# Estimates from a network trained on simulations for real and hypothetical materials

We ran ML-RPBE on the (110) face of LaRhPdIn<sub>2</sub> (space group P4/nmm) and found that its energy of hydrogen adsorption with the revised Perdew–Burke–Ernzerhof (RPBE) functional is -0.47 eV. When the (101) face of Sc<sub>6</sub>Fe<sub>2</sub>Cd (space group Immm) is calculated with ML-r²SCAN, the workfunction is 3.65 eV.